Machine-learning estimates for real and hypothetical materials (not first-principles results)

According to ML-r2SCAN meta-GGA, Y₆ZnNi₂Se₂S (space group No. 1) has a DOS at E_F of 0.581 per eV per atom.
At the ML-r2SCAN meta-GGA level, Sc2HfN2Se (space group P-3m1) shows a DOS at E_F of 0.196 per eV per atom.